| crystal | method | remark | φBn [eV] |
|---|---|---|---|
| monolayer Bi2Se3 on IrO2(110) | ML-r2SCAN+rVV10 with HSE06 band edges | this method failed a lab check | -0.2 |